Neither calculated nor measured, every value below is a machine-learned model's estimate of what the named method would find. Some random noise has been added.

According to estimated HSE06 hybrid DFT, the E_bind (neutral pair from neutral constituents, energy cost of separating the pair) for the Ba-B pair (Ba_Si–B_i) in zincblende Si0.5Ge0.5 (compositionally ordered alloy) equals 2.7 eV.
Within estimated HSE06 hybrid DFT, the total binding energy for a vacancy whose nearest neighbours include three P and one Ga in silicon-I (remark: all defects neutral) comes to 6.4 eV.
Going by estimated HSE06 hybrid DFT, the interstitial-to-cluster binding energy for a single Zr interstitial trapped by a single C2V defect in diamond cubic Si (Fd-3m) (remark: all defects neutral) should be 4.88 eV.
The estimated HSE06 hybrid DFT functional places the interstitial detachment energy (cost of moving the added interstitial far from the cluster, all species neutral) for interstitial H trapped by a complex of one vacancy and four Mg on adjoining lattice sites in Si-I at about 2.8 eV.
For a vacant site bordered by three N and one Ga in substitutional positions in diamond cubic Si (Fd3̄m), estimated HSE06 hybrid DFT gives the total binding energy (fully separated minus clustered, neutral charge states throughout) as 9.1 eV.
For a cadmium–ruthenium defect pair (Cd(Ge)–Ru(Ge)) in Ge, the binding energy (positive if they attract) (between neutral defects) expected from estimated HSE06 hybrid DFT is 0.21 eV.
For diamond cubic Si (Fd-3m) containing an interstitial H atom attached to a cluster of four C substituted next to a vacancy (remark: all defects neutral), the estimated HSE06 hybrid DFT binding energy of the added interstitial is 3.2 eV.
For the binding energy for neutral pair from neutral constituents (isolated defects minus complex) for the F–Sc complex (F_{Si}–Sc_{Si}) in zinc-blende GeSi (ordered arrangement of the alloy atoms), the estimated HSE06 hybrid DFT value is 2.6 eV.
With exchange and correlation described by estimated HSE06 hybrid DFT, the association energy (energy released on pairing) for neutral pair from neutral constituents for substitutional aluminum adjacent to substitutional tantalum in Si-I is 0.6 eV.
For the chromium-tungsten pair (Cr_Si–W_i) in diamond cubic silicon, we find the estimated HSE06 hybrid DFT binding energy of the complex (isolated defects minus complex) for neutral defects to be 2.37 eV.
With the estimated HSE06 hybrid DFT functional, the binding energy E$_{b}$ (neutral defects, energy released on pairing) for B on Ge's site next to Na on Ge's site in diamond-cubic Ge (Fd-3m) works out to 0.8 eV.
Here the Eb (energy cost of separating the pair) for neutral pair from neutral constituents for substitutional vanadium on the Ge site paired with a Pd interstitial in zinc blende Si₀.₅Ge₀.₅ (ordered alloy phase) is given by estimated HSE06 hybrid DFT as about 1.14 eV.
Entry for the Cr-P pair (Cr<sub>Ge</sub>–P<sub>Ge</sub>) in α-germanium: estimated HSE06 hybrid DFT binding energy (positive if they attract) (between neutral defects) = 1.8 eV.
Density functional theory with estimated HSE06 hybrid DFT puts the binding energy (positive if they attract) (between neutral defects) for Ta_{i}–Pd_{Ge} in zinc-blende SiGe (an ordered alloy) at 1.9 eV.
Going by estimated HSE06 hybrid DFT, the total binding energy (fully separated minus clustered, neutral charge states throughout) for a vacant site bordered by one Se and two Sb in substitutional positions in diamond cubic Si (#227) should be 5.90 eV.
